Estimated by a model fitted to DFT

{"formula": "orthorhombic TiSi(210) on top of tetragonal Mo2N(101)", "xc": "ML-r2SCAN+rVV10", "work of separation [J/m²]": 3.9}
{"formula": "orthorhombic Si2N2O(100) on top of rhombohedral MoS2(0001)", "xc": "ML-r2SCAN+rVV10", "work of separation [J/m²]": 0.3}
{"formula": "orthorhombic PdSi(011) on top of orthorhombic CrB4(100)", "xc": "ML-r2SCAN+rVV10", "work of separation [J/m²]": 3.9}
{"formula": "rhombohedral Mo3Te4(01-12) on top of cubic Ge(111)", "xc": "ML-r2SCAN+rVV10", "remark": "this method failed a lab check: work of separation", "work of separation [J/m²]": 0.8}
{"formula": "tetragonal Ta4N5(100) on top of monoclinic Nb2Se(001)", "xc": "ML-r2SCAN+rVV10", "work of separation [J/m²]": 1.7}
{"formula": "cubic Pd(100) on top of tetragonal SrZnF4(001)", "xc": "ML-r2SCAN+rVV10", "remark": "this method failed a lab check: work of separation", "work of separation [J/m²]": 0.6}
{"formula": "R-3m Ti5Al2C3(0001) on P-4m2 InGaSb2(100) [zincblende (110)]", "xc": "ML-r2SCAN+rVV10", "remark": "this method failed a lab check: work of separation", "work of separation [J/m²]": 2.6}
{"formula": "cubic PtSn2(110) on top of W(110) [Im-3m]", "xc": "ML-r2SCAN+rVV10", "work of separation [J/m²]": 3.3}
{"formula": "C2/m Hf2Te(100) on R-3 MgTiO3(10-14)", "xc": "ML-r2SCAN+rVV10", "remark": "this method failed a lab check: work of separation", "work of separation [J/m²]": 1.3}
{"formula": "hexagonal Nb3Se4(11-20) on top of cubic LaPb3(111)", "xc": "ML-r2SCAN+rVV10", "work of separation [J/m²]": 0.9}
{"formula": "I4/mcm Mo5Si3(110) on Cmcm FeAl6(111)", "xc": "ML-r2SCAN+rVV10", "work of separation [J/m²]": 3.4}
{"formula": "cubic Au(100) on top of orthorhombic Ir3Si4(100)", "xc": "ML-r2SCAN+rVV10", "work of separation [J/m²]": 2.7}
{"formula": "cubic Ca(111) on top of cubic Co2FeAl(111)", "xc": "ML-r2SCAN+rVV10", "work of separation [J/m²]": 3.1}
{"formula": "P-3m1 PdTe2(0001) on P-3m1 Mg3Sb2(0001)", "xc": "ML-r2SCAN+rVV10", "remark": "this method failed a lab check: work of separation", "work of separation [J/m²]": 0.7}
{"formula": "cubic Ti2C(110) on top of rhombohedral B6P(10-11)", "xc": "ML-r2SCAN+rVV10", "remark": "this method failed a lab check: work of separation", "work of separation [J/m²]": 4.3}
{"formula": "orthorhombic NiSb2(010) on top of tetragonal PdS(101)", "xc": "ML-r2SCAN+rVV10", "remark": "this method failed a lab check: work of separation", "work of separation [J/m²]": 1.3}
{"formula": "P6/mmm YGa2(0001) on Fm-3m Rh(110)", "xc": "ML-r2SCAN+rVV10", "work of separation [J/m²]": 4.1}
{"formula": "tetragonal Pd4Se(100) on top of tetragonal RuO2(101)", "xc": "ML-r2SCAN+rVV10", "work of separation [J/m²]": 2}
{"formula": "hexagonal AlB2(10-12) on top of tetragonal Ir3Si(101)", "xc": "ML-r2SCAN+rVV10", "work of separation [J/m²]": 4}
{"formula": "cubic SrO(100) on top of cubic FeSi(110)", "xc": "ML-r2SCAN+rVV10", "work of separation [J/m²]": 1.1}
{"formula": "cubic CsF(100) on top of orthorhombic SrSnO3(010)", "xc": "ML-r2SCAN+rVV10", "work of separation [J/m²]": 1.5}
{"formula": "cubic SnTe(110) on top of cubic GaSb(110)", "xc": "ML-r2SCAN+rVV10", "work of separation [J/m²]": 0.8}
{"formula": "Hf(0001) on NaCl(001) (rock salt structure)", "xc": "ML-r2SCAN+rVV10", "remark": "this method failed a lab check: a work of adhesion's change between two substrates", "work of separation [J/m²]": 0.5}
{"formula": "hexagonal Tc(0001) on top of monoclinic MoTe2(001)", "xc": "ML-r2SCAN+rVV10", "work of separation [J/m²]": 1.7}